Estimated by a model fitted to DFT

## 4H-SiC, Ga on Si's site next to In on Si's site
ML-predicted HSE06 results
energy lowering upon pairing, Ga_Si(0) + In_Si(0) → Ga_Si–In_Si(0): 0.27 eV

## alpha-Al2O3, tellurium replacing an oxygen atom paired with interstitial hydrogen
ML-HSE06 results
reaction energy gain for Te_O(+2) + H_i(+1) → Te_O–H_i(+3): -0.14 eV

## monoclinic HfO2, interstitial Li next to interstitial Na
ML-predicted HSE06 results
remark: shallow levels aren't counted
thermodynamic +2/0 level above the valence band: 5.06 eV

## monoclinic ZrO2, nearest-neighbour configuration of an extra Cu atom between lattice sites and Si at a site normally held by O
surrogate HSE06 results
binding energy of the complex formed via Si_O(+2) + Cu_i(+1) → Si_O–Cu_i(+3): 0.61 eV